compound & symmetry & system & theory & remark & result \\
\hline
a-Ta2O5-La2O3 (47 mol% La2O3, balance Ta2O5) & - & - & ML-r²SCAN+rVV10 & a learned potential made the glass & ΔEf -3.4 eV atom⁻¹ \\
a-Hf0.97Al0.03O1.985 & - & - & ML-r²SCAN & a learned potential made the glass & static k value 19 \\
scandium monosilicide–F-terminated diamond (110) interface & - & - & ML-r²SCAN & - & specific interface energy γi -4.6 J m⁻² \\
TlV4S8 & R3m & - & ML-r²SCAN+rVV10 & without LO-TO splitting & highest phonon wavenumber at q = 0 (without LO–TO splitting) 432 cm-1 \\
La9In5S21 & R3, no. 146 & neutral lanthanum vacancy (V_La), under lanthanum-rich conditions & ML-r²SCAN & - & defect formation energy 8.6 eV \\
Na2TiO2(OH)2·4H2O & P-1, no. 2 & hydrogen vacancy (V_H) & ML-r²SCAN+rVV10 with HSE06 band edges & further charges may be stable & (-/0) level relative to the valence band maximum 2.1 eV \\
Nb7Ru6Si8 & P6/m, no. 175 & - & ML-r²SCAN & - & room-temperature resistivity 180 μΩ-cm \\
GaSiGe3Ir3Se4(001) & P1, no. 1 & - & ML-r²SCAN & - & γ_surf 1.0 J m⁻² \\
a-Ti2Sc2O7 in contact with gallium nitride & - & - & ML-r²SCAN with hybrid band edges & a learned potential made the glass; this method failed a lab check & conduction-band offset ΔEc (Ti2Sc2O7 minus GaN) 1.0 eV \\
amorphous B50Si46Sb4 oxide & - & - & ML-r²SCAN+rVV10 & a learned potential made the glass & ΔEf -2.7 eV atom⁻¹ \\
a-Si0.57Hf0.25Ti0.18OxNy (N/(N+O) = 0.14) & - & - & ML-r²SCAN+rVV10 & a learned potential made the glass & elastic modulus (E) 102 GPa \\
BaSr3SnSeS4(10-1) & P1, no. 1 & - & ML-r²SCAN & - & ionisation energy 4.2 eV \\
ZnTi9S16(01-11) & P-3m1, no. 164 & - & ML-r²SCAN & - & γ_surf 0.4 J m⁻² \\
H12C13S5N4O18 & P-1 & (1-10) surface, from the bulk band edges & ML-r²SCAN & - & ionisation energy 7.0 eV \\
CaAgGa6(101) & P4/mmm, no. 123 & - & ML-RPBE & - & energy of hydrogen adsorption with the revised Perdew–Burke–Ernzerhof (RPBE) functional 0.0 eV \\
Cu2CdGeTe2S2(100) & C2, no. 5 & - & ML-r²SCAN & - & ionisation energy 4.9 eV \\
a-SrO-TeO2-Nb2O5 (37.8 mol% TeO2 and 8.1 mol% Nb2O5, balance SrO) & - & - & ML-r²SCAN & a learned potential made the glass & formation energy E_f -2.5 eV atom⁻¹ \\
gold(III) oxide (010) on a Hf2N2S (0001) substrate & - & - & ML-r²SCAN+rVV10 with HSE06 band edges & - & valence band offset of Au2O3 with respect to Hf2N2S -0.9 eV \\
Pd6Cd3As4S12 & C2/m, no. 12 & - & ML-r²SCAN & - & static dielectric constant 14 \\
palladium (111)/V-terminated SrVO3 (001) interface & - & - & ML-r²SCAN+rVV10 & this method failed a lab check & reversible work per unit area to separate the interface into two free surfaces 1.5 J m⁻² \\
a-ZrO2/crystalline Hf3NbC4 interface, with 4.5 interfacial O atoms per nm² & - & - & ML-r²SCAN & a learned potential made the glass & rigid work of separation 4.1 J m⁻² \\
ZnBe2Se3 & Cc, no. 9 & carbon-for-selenium substitution (C_Se) & an ML model of the study of a defect (r²SCAN, against HSE06's band edges, with one trapped carrier's self-interaction removed) & further charges may be stable & E_f(defect) at EF = (EV + EC)/2 for the most favorable chemical potentials 2.6 eV \\
gallium arsenide/In0.25Ga0.75As0.6875P0.3125 interface grown on InP(001) & - & - & ML-HSE06+SOC & this method failed a lab check & conduction band offset of In0.25Ga0.75As0.6875P0.3125 with respect to GaAs 0.0 eV \\
Li7ZnF12 & Cm & - & ML-r²SCAN & - & B0 51 GPa \\